# Values estimated by a neural network for known or invented materials

Calculations on carbon substituting for selenium in tetragonal Ga2Ge11SeS15 (space group I4_1/a, no. 88) with ML-r2SCAN (remark: further charges may be stable) yield a transition level above valence band (0/-1) of 0.57 eV. Calculations on orthorhombic GdSn22TaO48 (space group Cmm2, no. 35) with ML-r2SCAN yield an electronic permittivity by r2SCAN of 4.23.